Learned estimates of DFT results for real and hypothetical materials

HgSrO2 (C2/m) by ML-HSE06 hybrid DFT -> high-frequency dielectric constant ε∞ 3.5